Ba4Cu2O7 (No. 65), 300 K; ML-r²SCAN; κL (isotopically pure): 4.2 W/(m·K)
GaLaO3 (No. 221), neutral Ga vacancy (V_Ga), Ga-rich conditions; ML-r²SCAN; formation energy: 8.59 eV
AsO3Tb (No. 62); ML-r2SCAN+U and HSE06; εs: 13.2
P-3m1 SrMg2N2(10-11) contacted by P42/mnm IrO2(100); ML-r2SCAN+rVV10 with HSE06 band edges (remark: this method failed a lab check); φBn: 2.17 eV